Calculated results with some random noise added

Task: estimate the approximate r2SCAN result for Pd_i(0) in MoS2 (P63/mmc) (bulk 2H).
Answer: migration barrier (within the (0 0 1) plane) 0.12 eV